Surrogate-model predictions

## cubic NiAl(111) on cubic LaPb₃(111)
estimated r2SCAN+rVV10 results
work of separation: 2.21 J/m²

## Cd(0001) bonded to HfSiO₄(100)
estimated r2SCAN+rVV10 results
remark: this method failed a lab check: a work of adhesion's change between two substrates
work of separation: 0.49 J/m²

## Cu₃Au(111) bonded to polar orthorhombic hafnia-structured ZrO₂(110)
estimated r2SCAN+rVV10 results
remark: this method failed a lab check: a work of adhesion's change between two substrates
work of separation: 1.22 J/m²

## cubic TaIr₃(110) on α-Pt₂Si(112)
estimated r2SCAN+rVV10 results
work of separation: 4.83 J/m²

## Heusler Co₂FeSi(111) on hexagonal Ru(0001)
estimated r2SCAN+rVV10 results
work of separation: 4.69 J/m²

## CsCl-type PrHg(110) on α-B₆O(011̄2)
estimated r2SCAN+rVV10 results
remark: this method failed a lab check: work of separation
work of separation: 2.75 J/m²

## Fm-3m ZrO2(110) on Pnma Cs2S(100)
estimated r2SCAN+rVV10 results
work of separation: 0.58 J/m²

## Pm-3n Nb3Au(100) on Cmcm HfGe2(010)
estimated r2SCAN+rVV10 results
work of separation: 3.94 J/m²

## bcc Ra(110) on cubic Co₂MnGa(110)
estimated r2SCAN+rVV10 results
work of separation: 1.82 J/m²

## Fm-3m Pd(110) on I-4 ZnIn2Se4(100)
estimated r2SCAN+rVV10 results
remark: this method failed a lab check: work of separation
work of separation: 2.21 J/m²

## La(001) bonded to TaN-terminated Ta₂N(101̄1)
estimated r2SCAN+rVV10 results
remark: this method has passed no lab check, and failed one on pairs that react
work of separation: 2.51 J/m²

## cubic FeRh(110) on monoclinic TaSe₃(001)
estimated r2SCAN+rVV10 results
work of separation: 1.87 J/m²

## cubic LaNi₂(111) on orthorhombic CsO(010)
estimated r2SCAN+rVV10 results
remark: this method failed a lab check: work of separation
work of separation: 0.88 J/m²

## cubic LaMg(100) on fcc Pb(100)
estimated r2SCAN+rVV10 results
work of separation: 1.71 J/m²

## orthorhombic LaFeO₃(100) on cubic InSb(110)
estimated r2SCAN+rVV10 results
work of separation: 0.74 J/m²

## cubic ScB₁₂(100) on orthorhombic Ti₆Ge₅(010)
estimated r2SCAN+rVV10 results
work of separation: 3.28 J/m²

## bcc Li(100) on orthorhombic ScAlN₂(100) [wurtzite (11-20)]
estimated r2SCAN+rVV10 results
remark: this method failed a lab check: work of separation
work of separation: 1.55 J/m²

## Li(110) bonded to LiYF₄(112)
estimated r2SCAN+rVV10 results
remark: this method failed a lab check: a work of adhesion's change between two substrates
work of separation: 0.77 J/m²

## defect chalcopyrite ZnAl₂Te₄(100) on tetragonal BaHfN₂(001)
estimated r2SCAN+rVV10 results
work of separation: 0.45 J/m²

## P-3m1 ZrTe2(0001) on P21/m Zn3Mo2O9(001)
estimated r2SCAN+rVV10 results
remark: this method failed a lab check: work of separation
work of separation: 0.24 J/m²

## Pnma Pt2Ge3(001) on Im-3m Ta(100)
estimated r2SCAN+rVV10 results
work of separation: 4.07 J/m²

## tetragonal ZrS(001) on hexagonal Nb₃Te₄(101̄0)
estimated r2SCAN+rVV10 results
work of separation: 1.15 J/m²

## orthorhombic PtGe(011) on hexagonal Sr(101̄0)
estimated r2SCAN+rVV10 results
work of separation: 2.17 J/m²

## Fm-3m Ni(100) on P3121 GeO2(10-11)
estimated r2SCAN+rVV10 results
remark: this method failed a lab check: work of separation
work of separation: 2.05 J/m²